Estimated by a model fitted to DFT

Formula	Theory	Remark	Ideal work of separation (W_sep) [J/m²]
CuPd(110)/Co2Si-structured Ni2Si(101) stack	estimated r2SCAN+rVV10	this method has passed no lab check, and failed one on pairs that react	3.82
CuZn(110)/calcium hexaboride-structured YB6(111) stack	estimated r2SCAN+rVV10	this method has passed no lab check, and failed one on pairs that react	1.76